ML estimates for real and hypothetical materials (not simulated directly)

We ran ML-r²SCAN on La2Se2O (#63) and found that its m_e* is 0.6 m_0.
We ran ML-r2SCAN+U+rVV10 on K2MnSnBr6 (#225) and found that its m_e* is 0.5 m_0.
We ran ML-r2SCAN+U on MgGe2V4O12 (#5) and found that its m_e* is 10 m_0.
We ran ML-r2SCAN+rVV10 on CdZr(AsO4)2 (I-4m2) and found that its m_e* is 0.4 m_0.
When Hf2SnF11 (#72) is calculated with ML-r²SCAN, the m_e* is 5 m_0.
We ran ML-r2SCAN+rVV10 on C16H13BrN2O2 (#2) and found that its m_e* is 7 m_0.
When BaC2Cl4 (#14) is calculated with ML-r²SCAN, the m_e* is 2.8 m_0.
When Li4PoO5 (#35) is calculated with ML-r2SCAN, without spin-orbit coupling, over all directions, the m_e* is 0.7 m_0.
We ran ML-r²SCAN on Bi7InV24O72 (#5) and found that its m_e* is 7 m_0.
When Pb3Mn2V3O12F (#176) is calculated with ML-r²SCAN, the m_e* is 7 m_0.
We ran ML-r2SCAN+rVV10 on LaAcO2S (P3m1) and found that its m_e* is 0.8 m_0.
When AlSb(PO4)2(SeO4) (#9) is calculated with ML-r²SCAN, the m_e* is 0.8 m_0.
We ran ML-r2SCAN+U on CaEuNiO2Br2 (#1) and found that its m_e* is 4 m_0.
We ran ML-r²SCAN on Ca2LaTaN4 (Pmn21) and found that its m_e* is 1.0 m_0.
When GdMn3V4O12 (P21) is calculated with ML-r2SCAN+U+rVV10, the m_e* is 6 m_0.
When TaGa4BiBO11 (#146) is calculated with ML-r²SCAN, the m_e* is 2.6 m_0.